Machine-learning estimates, not calculations

estimated r2SCAN run on NiSi2, F in interstitial configuration, fluorite-type finished: rate-limiting migration barrier = 0.74 eV
surrogate r2SCAN run on ZnO, interstitial P atom in charge state -1, wurtzite finished: migration barrier = 1.14 eV
ML-estimated HSE06 run on diamond-cubic Ge, C on Ge's site next to F on Ge's site finished: energy lowering upon pairing, C_Ge(0) + F_Ge(-1) → C_Ge–F_Ge(-1) = 0.9 eV
ML-predicted HSE06 run on θ-Al2O3, C at an Al site paired with a missing O atom finished: binding energy (positive if they attract) (Fermi level at the conduction band's bottom) = 2.11 eV
estimated HSE06 run on α-quartz SiO2 (P3221), As on the Si sublattice and one Li atom in an interstitial position on neighbouring sites finished: defect-pair binding energy for As_Si(-1) + Li_i(+1) → As_Si–Li_i(0) = 1.79 eV
ML-HSE06 run on rutile SnO2, Zn substituting for Sn beside Se on the O site finished: binding energy for E_F pinned at the valence band's top = 3.61 eV
ML-estimated HSE06 run on bulk hexagonal BN, nearest-neighbor pair of oxygen substituting for nitrogen and indium replacing a boron atom (remark: shallow levels aren't counted) finished: position of the +1/0 level above the VBM = 3.28 eV
surrogate HSE06 run on wurtzite AlN (P63mc), Sn_Al-W_Al pair (remark: shallow levels aren't counted) finished: position of the +4/+3 level above the VBM = 0.96 eV
ML-HSE06 run on cubic diamond (C), As_C-N_i pair finished: association energy for As_C(+1) + N_i(0) → As_C–N_i(+1) = 0.01 eV
ML-predicted HSE06 run on zinc-blende InP, C on P's site next to interstitial Cr (remark: shallow levels aren't counted) finished: +1/0 level, VBM-referenced = 0.83 eV
ML-estimated HSE06 run on diamond cubic Si (Fd-3m), C atom at an interstitial site paired with an extra, interstitial Cl atom finished: binding energy of the +1 complex = 1.6 eV
ML-HSE06 run on HfZrO4 (Pc), W at a Zr site paired with an extra, interstitial Na atom, an ordered alloy finished: pair binding energy (W_Zr(0) + Na_i(+1) → W_Zr–Na_i(+1)) = 0.17 eV